# Properties predicted by machine learning for known or invented materials

1. Sr2Zn2As3 (C2/m), C on As's site, in the growth that favours it most: ML-r2SCAN with HSE06 band edges (remark: further charges may be stable) defect formation energy ΔH_D,q (q = +1, E_F = E_V) 3.65 eV
2. RbSrCeCl6 (P-31c): ML-r2SCAN+U ρ_calc 2.65 g cm⁻³
3. RbHB2P2O9 (P21/c): ML-r2SCAN + SOC spin-splitting coefficient α_CB 0.0000 eV Å
4. Mg2As2Pd5Rh31 (P4/mmm): ML-r2SCAN visible light transmission (VLT) through a 10 nm film 14.1 %
5. NiMgF4 (I41/a): ML-r2SCAN hole eff. mass (ab plane) 13.5 m0
6. Y–N–H glass (37 at.% Y, 19 at.% N and 44 at.% H, 2.744 g/cm3): ML-r2SCAN+rVV10 (remark: a learned potential made the glass; the potential biases the coordination) average coordination number Z 5.4
7. Os3OSe3 (P63/m): ML-r2SCAN+rVV10 density of states at the Fermi energy including spin-orbit interaction 0.436 per eV per atom
8. BaTe3(001) (P-421m)/SiO2(110) (I-42d) heterojunction: ML-r2SCAN+rVV10 with HSE06 band edges conduction band step from SiO2 to BaTe3 -2.50 eV
9. Mg2ZnFeRuN2 (F-43m): ML-r2SCAN ρ_0λ product 24.6 ×10⁻¹⁶ Ω m²
10. Sr2YTlTe5 (Cmc21), (100) surface plane: ML-r2SCAN predicted band gap at the surface 0.47 eV
11. CaY2Zr3Al3Co2 (I4/mmm): ML-r2SCAN N(E_F) 0.573 per eV per atom
12. SnN2S2 (C2/m): ML-r2SCAN+rVV10 and r2SCAN integrated intensity of the strongest infrared absorption band 485 km/mol